Surrogate-model predictions

At the ML-HSE06 level, the Ba_Hf-Cu_Hf pair in HfO2 (space group Pca21) shows a binding energy (positive if they attract) (Ba_Hf(-1) + Cu_Hf(-1) → Ba_Hf–Cu_Hf(-2)) of 1.57 eV.